Estimates, from a fitted model

Columns: ML-estimated bandgap [eV]; ML-estimated volume per atom V₀ [Å³]; ML-estimated melting point [kelvins]; ML-estimated Debye temperature [kelvin]
GaAs0.99Bi0.01 = 1.29, 22.8, 1427, 338
Sc4Ba2Rh2S11 = 1.27, 21.1, 1695, 319
BiAgOS0.4Se0.6 = 1.14, 18.58, 1182, 219
NaSrFe2S2O3 = 1.28, 16.69, 1296, 338
BaMnTeO6 (space group P312) = 2.41, 14.45, 1690, 368
Nd2SeS2 = 2.57, 25.4, 1900, 272
Ge2Sb2Te1.5O0.5Se3 = 0.85, 26.1, 798, 191
Rb2AgEr0.7Sb0.3Br6 = 2.64, 34.0, 837, 141